Machine-learning estimates, not calculations

With estimated HSE06, we obtain for the K–Sn complex (K_{i}–Sn_{In}) in zinc-blende indium phosphide a pair binding energy (positive means attraction) for neutral defects of -0.28 eV.
Calculations on the K–Fe complex (K_{i}–Fe_{i}) in α-alumina with surrogate HSE06 yield a pair binding energy (positive means attraction) for Fe_{i} (q = +1) + K_{i} (q = +1) -> (Fe_{i}-K_{i}) (q = +2) of -0.23 eV.
Calculations on the Ge–Be complex (Ge_{Al}–Be_{Al}) in zinc-blende aluminum arsenide (F-43m) with ML-predicted HSE06 yield a pair binding energy (positive means attraction) for p-type limit, EF = Ev of 0.36 eV.
Calculations on the O–Cu complex (O_{i}–Cu_{i}) in baddeleyite-type hafnium oxide with ML-HSE06 (remark: shallow levels aren't counted) yield a (+3/+2) level relative to the valence band maximum of 0.64 eV.